These calculated values have been blurred a little, so none is exact.

Within the approximate HSE06 approximation, the pair binding energy for neutral defects (isolated defects minus complex) for the Cl_S–Hᵢ pair in zinc blende ZnS (F4̄3m) takes the value 2.9 eV.
This section concerns Al-vacancy-assisted migration of Al-site Ca in θ-Al₂O₃ (q = -4) (remark: r2SCAN's barrier changed by +0.33 eV from the smaller supercell to the larger, so it may not be converged in the cell's size), whose energy of the highest saddle point for an impurity jump in approximate r2SCAN is about 1.93 eV.
We report the approximate r2SCAN partitioning energy (bulk Si₀.₅Ge₀.₅ minus bulk Si) for the Si₀.₅Ge₀.₅/Si(111) heterojunction with In on an interfacial Ge or Si site (1.95×10¹⁴/cm²) (remark: the alloy is an ordered stand-in) as about -0.30 eV.
Next is diffusion of interstitial Au in hexagonal La₂O₃ (q = +1), where approximate r2SCAN puts the upper bound to the energy barrier for migration in three dimensions at 1.1 eV.
If approximate r2SCAN is used for the Si₀.₅Ge₀.₅/Si(110) heterojunction with Te on an interfacial Ge or Si site (1.19×10¹⁴/cm²) (remark: the alloy is an ordered stand-in), the resulting impurity segregation energy (interface minus bulk Si₀.₅Ge₀.₅) is about 0.00 eV.
Question: For the v_Al–Hᵢ pair in alpha-Al₂O₃ (R3̄c) (remark: the host may rearrange around v_Al–H_i(+2); the host may rearrange around v_Al(+1); v_Al can rearrange into a lower defect), what is the pair binding energy for (v_Al-Hᵢ)⁺² formed from v_Al⁺¹ + Hᵢ⁺¹ (isolated defects minus complex) in approximate HSE06? Answer: about 1.53 eV.
The donor level (0/+1) below Ec that approximate HSE06 assigns to As on Si's site next to Be on Si's site in 4H-SiC (P63mc) (remark: at or just beyond a band edge in HSE06) is 3.2 eV.
Evaluating the donor level (0/+1) above Ev for the As_Si–Fᵢ pair in alpha-quartz SiO₂ (P3₂21) with approximate PBE0 gives about 0.26 eV.
In approximate HSE06 (VASP, unrelaxed), the energy change on segregation from the bulk associated with substitutional B on Si site 2 of plane 4, with 4 Si nearest neighbors, in sample 22 of an amorphous Ti₀.₅₀Si₀.₅₀ contact to Si is -0.46 eV.
For the Schottky barrier height for electrons for spinel-structured ZnAl₂O₄ (001) with a Ni (111) overlayer, the approximate r2SCAN+rVV10 with HSE06 band edges value is about 2.67 eV.
The value we adopt for the approximate r2SCAN+rVV10 work per unit area to separate the interface into two free surfaces of the wurtzite-kesterite Ag₂ZnSiS₄ (010)/cubic AlP (111)A interface is 1.5 J m⁻².
Here the segregation energy at the most favorable site for Hg-doped Pd at 450 K is given by approximate r2SCAN as about -0.3 eV.
With approximate r2SCAN, the relative energy (Ge-site substitution in the 6th Si₀.₂₅Ge₀.₇₅ atomic layer vs. main interfacial site) for B in place of Ge or Si at the interface of Ge on Si0.25Ge0.75(001) (1.59×10¹⁴ per cm²) (remark: the alloy is an ordered stand-in) is about 0.1 eV.
Property: Ev(film) - Ev(substrate); system: cubic Mg₂Ge (111)/trigonal HfSe₂ (0001); approximate r2SCAN+rVV10 with HSE06 band edges value: 0.76 eV.
Within the approximate HSE06 approximation, the impurity segregation energy (interface minus bulk GaN) for Fe in place of Ga or In at the interface of In0.25Ga0.75N on GaN(0001) (2.85×10¹⁴ per cm²) (remark: a nearly equal site gives another shift) takes the value 0.0 eV.
